Learned estimates of DFT results for possibly hypothetical materials

RbRh(SeO4)2 (space group #12) by ML-r2SCAN shifted to the HSE06 gap → Δn(589 nm) 0.073